Machine-learning estimates for possibly hypothetical materials (not first-principles results).

When CrMg3O8 in C2/m is calculated with ML-r2SCAN+U+rVV10 shifted to the HSE06 gap, the birefringence Δn at long wavelengths is 0.189.

When B4Li6MnS10Te2 in Pna21 is calculated with ML-r2SCAN shifted to the HSE06 gap, the birefringence Δn at long wavelengths is 0.125.

When AlCsSbSnTe5Y in P1 is calculated with ML-r2SCAN+rVV10 shifted to the HSE06 gap, the birefringence Δn at long wavelengths is 0.37.

We ran ML-r2SCAN shifted to the HSE06 gap on Li6WO6 in R-3 and found that its birefringence Δn at long wavelengths is 0.0207.

We ran ML-r2SCAN+rVV10 shifted to the HSE06 gap on B7H6N2OS in C2/m and found that its birefringence Δn at long wavelengths is 0.192.

When Ca3SiO4I2 in C2 is calculated with ML-r2SCAN+rVV10 shifted to the HSE06 gap, the birefringence Δn at long wavelengths is 0.042.

When Br6PbRe in R-3 is calculated with ML-r2SCAN+rVV10 shifted to the HSE06 gap, the birefringence Δn at long wavelengths is 0.070.

We ran ML-r2SCAN shifted to the HSE06 gap on Ca2CrO3 in P-1 and found that its birefringence Δn at long wavelengths is 0.150.

We ran ML-r2SCAN+U shifted to the HSE06 gap on NiOsF6 in R-3 and found that its birefringence Δn at long wavelengths is 0.030.

When CsHoCoSe3 in Cmcm is calculated with ML-r2SCAN+rVV10 shifted to the HSE06 gap, the birefringence Δn at long wavelengths is 0.246.

When Hg8S3Se9Si2 in R-3m is calculated with ML-r2SCAN+rVV10 shifted to the HSE06 gap, the birefringence Δn at long wavelengths is 0.130.

When BCa2O6Ru in P21/c is calculated with ML-r2SCAN shifted to the HSE06 gap, the birefringence Δn at long wavelengths is 0.064.

We ran ML-r2SCAN shifted to the HSE06 gap on SrCdO2 in R-3m and found that its birefringence Δn at long wavelengths is 0.0252.

When Li6S6U in R-3m is calculated with ML-r2SCAN shifted to the HSE06 gap, the birefringence Δn at long wavelengths is 0.052.

When AgAsBr6Cu in P21/c is calculated with ML-r2SCAN+rVV10 shifted to the HSE06 gap, the birefringence Δn at long wavelengths is 0.46.

We ran ML-r2SCAN+rVV10 shifted to the HSE06 gap on Cs2Li2SiTe4 in C222 and found that its birefringence Δn at long wavelengths is 0.042.